Calculated results with some random noise added

| formula | space group | system | theory | remark | thermodynamic 0/-1 level above the valence band [eV] |
|---|---|---|---|---|---|
| zinc-blende InP | F-43m | complex of S at a site normally held by P and the V_In defect at nearest-neighbour separation | approximate HSE06 | S_P–v_In can rearrange into a lower defect | 0.73 |